Surrogate-model predictions

Ba2ZrS4 (001) on SrZrN2 (10-14) | surrogate r²SCAN+rVV10 | work of separation per unit area: 0.62 J/m2